Estimated by a model fitted to DFT

With ML-HSE06, we obtain for As on Hf's site next to interstitial F in monoclinic HfO2 (P21/c) a binding energy (positive if they attract) (As_Hf(+1) + F_i(+1) → As_Hf–F_i(+2)) of 0.08 eV.

With estimated HSE06, we obtain for Sr replacing Ga next to an As-on-Ga antisite defect in zinc-blende gallium(III) arsenide (#216) a binding energy (positive if they attract) (As_Ga(+1) + Sr_Ga(-1) → As_Ga–Sr_Ga(0)) of 0.49 eV.